Machine-learning estimates, not calculations

| compound | theory | W_sep [J m-2] |
|---|---|---|
| HfW2(100) deposited on Rh2P(110) | ML-estimated r2SCAN+rVV10 | 4.64 |